# Surrogate-model predictions for materials that may not exist (not first-principles results)

Within ML-HSE06 hybrid DFT, a (01-1)-oriented surface of Rb2Ni(PS3)4 [P-1] (from the bulk band edges) is found to have an EA of 3.8 eV.
Within ML-r2SCAN meta-GGA, Li4Ag4Au [I4/mmm] is found to have a total density of states (TDOS) at E_F of 0.27 per eV per atom.
La2Sc3Sn2 [R3m] was studied in ML-r2SCAN meta-GGA (remark: probably metallic, and in good metals electrons carry most of the heat), where its amorphous limit of the lattice thermal conductivity equals 0.54 W/mK.
Within ML-r2SCAN+rVV10, a-Ge–Te–Se (24 at.% Ge, 42 at.% Te and 34 at.% Se) (remark: a learned potential made the glass) is found to have a mean coordination number (MCN) of 3.
Ba12Sr8Mn5Al2Au3 [I4mm] was studied in ML-r2SCAN+rVV10, where its transport spin polarization P_t equals 6 %.
Co3Te8 [R-3] was studied in ML-r2SCAN meta-GGA, where its 633 nm reflectance equals 52 %.
Ta3MoF8 [Cm] was studied in ML-r2SCAN+rVV10, where its bulk-to-shear modulus ratio equals 2.0.
SrMnTiO5 [P-1] was studied in ML-r2SCAN meta-GGA, where its magnetisation μ_0M equals 0.00 T.
Cu4AuGa [Pmmn] was studied in ML-r2SCAN meta-GGA, where its spin polarization at the Fermi level equals -4 %.
Within ML-r2SCAN+D4, CuIn2S4 [Imma] is found to have a ρ of 4.8 g/cm3.
Within ML-HSE06 hybrid DFT, Cs2HfIBr4F [Ibam] is found to have a predicted direct gap E_g,dir with spin-orbit coupling included of 3.6 eV.
Within ML-r2SCAN meta-GGA, AlPdP [P3m1] is found to have a lowest plasmon excitation energy of 18 eV.
Within ML-r2SCAN meta-GGA, Zr5Zn4Si4 [I4/m] is found to have a second-order elastic constant C13 of 80 GPa.
Within ML-r2SCAN+rVV10 with HSE06 band edges, Se vacancy in AgGa2BSe2 [I-4m2] (in the growth that favours it most) (remark: further charges may be stable) is found to have a formation energy in the +1 charge state with the Fermi level at the valence band maximum of 2.1 eV.
Within ML-r2SCAN meta-GGA, Cu4Ga3Ge [P4/mmm] is found to have an imaginary part of the interband dielectric function at 3 eV of 11.
Within ML-r2SCAN meta-GGA, ZrOTe [P213] is found to have a mean longitudinal optical phonon energy of 45 meV.